Estimated by a model fitted to DFT

When an YB₂(112̄0) (P6/mmm)/As₂Te₃(001) (C2/m) stack is calculated with ML-predicted r²SCAN+rVV10 (remark: this method failed a lab check: work of separation), the work of separation is 2.06 J/m². When an AgCu₂PS₄(010) (Pmn2₁)/GeTe(111) (Fm3̄m) stack is calculated with ML-predicted r²SCAN+rVV10, the work of separation is 0.43 J/m². When Ga(010) on Si-ended La2SiO5(010) (X1 oxyorthosilicate structure) is calculated with ML-predicted r²SCAN+rVV10 (remark: this method failed a lab check: a work of adhesion's change between two substrates), the work of separation is 0.79 J/m². We ran ML-predicted r²SCAN+rVV10 on a PdCu₃(100) (Pm3̄m)/Mo₂B(101) (I4/mcm) stack and found that its work of separation is 3.93 J/m². We ran ML-predicted r²SCAN+rVV10 on a KI(100) (Fm3̄m)/CuI(101̄0) (P6₃mc) stack and found that its work of separation is 0.21 J/m². When a Ti₂GaN(0001) (P6₃/mmc)/BeSe(110) (F4̄3m) stack is calculated with ML-predicted r²SCAN+rVV10 (remark: this method failed a lab check: work of separation), the work of separation is 2.36 J/m². When P63/mmc Sc2O2S(0001) on 6H SiC(0001)B is calculated with ML-predicted r²SCAN+rVV10, the work of separation is 1.46 J/m². When an Ag₃PSe₄(010) (Pmn2₁)/Bi₄O₇(010) (P1̄) stack is calculated with ML-predicted r²SCAN+rVV10, the work of separation is 0.54 J/m². When a Cu₆Sn₅(100) (C2/c)/BeSe(110) (F4̄3m) stack is calculated with ML-predicted r²SCAN+rVV10 (remark: this method failed a lab check: work of separation), the work of separation is 0.69 J/m². When a MoSi₂(001) (I4/mmm)/Zr₃GeO₈(001) (I4̄2m) stack is calculated with ML-predicted r²SCAN+rVV10 (remark: this method failed a lab check: work of separation), the work of separation is 2.21 J/m². When Pnna SnWO4(010) on Cmc21 Gd3GaO6(110) is calculated with ML-predicted r²SCAN+rVV10, the work of separation is 0.84 J/m². We ran ML-predicted r²SCAN+rVV10 on an Y₂C(0001) (R3̄m)/ZrSe₂(0001) (P3̄m1) stack (remark: this method failed a lab check: work of separation) and found that its work of separation is 2.16 J/m². We ran ML-predicted r²SCAN+rVV10 on a Cr₃C(011) (Pnma)/CaAl₄O₇(110) (C2/c) stack (remark: this method failed a lab check: work of separation) and found that its work of separation is 2.48 J/m². We ran ML-predicted r²SCAN+rVV10 on a PdCoO₂(0001) (R3̄m)/LaRh(111) (Cmcm) stack and found that its work of separation is 4.15 J/m². We ran ML-predicted r²SCAN+rVV10 on Fm-3m NiSi2(110) on P63/mmc Os(10-11) and found that its work of separation is 4.55 J/m². When a TiIr₃(100) (Pm3̄m)/Ti(0001) (P6₃/mmc) stack is calculated with ML-predicted r²SCAN+rVV10, the work of separation is 6.65 J/m². When a Ti₅Si₄(100) (P4₁2₁2)/KDyS₂(0001) (R3̄m) stack is calculated with ML-predicted r²SCAN+rVV10 (remark: this method failed a lab check: work of separation), the work of separation is 0.53 J/m². We ran ML-predicted r²SCAN+rVV10 on a LuMg(100) (Pm3̄m)/Mo₃Si(100) (Pm3̄n) stack and found that its work of separation is 3.39 J/m². When P42/mnm RuO2(110) on P6/mmm MgB2(10-11) is calculated with ML-predicted r²SCAN+rVV10, the work of separation is 3.09 J/m². When Pm-3n Mo3Ge(110) on R-3c GaF3(10-14) is calculated with ML-predicted r²SCAN+rVV10 (remark: this method failed a lab check: work of separation), the work of separation is 1.66 J/m². When a film of Cr(110) on scheelite-type HfGeO₄(112) is calculated with ML-predicted r²SCAN+rVV10 (remark: this method failed a lab check: a work of adhesion's change between two substrates), the work of separation is 2.78 J/m². We ran ML-predicted r²SCAN+rVV10 on Tl(0001) on TaSi2(0001) (C40 structure) (remark: this method has passed no lab check, and failed one on pairs that react) and found that its work of separation is 1.53 J/m². We ran ML-predicted r²SCAN+rVV10 on a Hf₅Si₃(0001) (P6₃/mcm)/TaNi₂(110) (I4/mmm) stack and found that its work of separation is 4.47 J/m². When an IrSi(010) (Pnma)/TiAl(001) (P4/mmm) stack is calculated with ML-predicted r²SCAN+rVV10, the work of separation is 4.99 J/m². When I4/mmm In(101) on F-43m BN(111)B is calculated with ML-predicted r²SCAN+rVV10 (remark: this method failed a lab check: work of separation), the work of separation is 1.21 J/m². We ran ML-predicted r²SCAN+rVV10 on a CoSi₂(111) (Fm3̄m)/CaMg₂Bi₂(0001) (P3̄m1) stack (remark: this method failed a lab check: work of separation) and found that its work of separation is 1.25 J/m². When a FeNi₃(111) (Pm3̄m)/AlPO₄(0001) (P3₁21) stack is calculated with ML-predicted r²SCAN+rVV10 (remark: this method failed a lab check: work of separation), the work of separation is 1.75 J/m². When Fm-3m NbN(100) on P42/mnm GeO2(100) is calculated with ML-predicted r²SCAN+rVV10 (remark: this method failed a lab check: work of separation), the work of separation is 1.93 J/m². When a TaSb₂(201̄) (C2/m)/ScAl₃(100) (Pm3̄m) stack is calculated with ML-predicted r²SCAN+rVV10, the work of separation is 1.67 J/m². When a film of TiAl(101) on fluorite-type PbF₂(111) is calculated with ML-predicted r²SCAN+rVV10 (remark: this method failed a lab check: a work of adhesion's change between two substrates), the work of separation is 1.32 J/m². We ran ML-predicted r²SCAN+rVV10 on a CsAu(110) (Pm3̄m)/LaOBr(001) (P4/nmm) stack and found that its work of separation is 0.28 J/m². When a W₂C(010) (Pbcn)/Nb₅Se₄(110) (I4/m) stack is calculated with ML-predicted r²SCAN+rVV10, the work of separation is 2.77 J/m².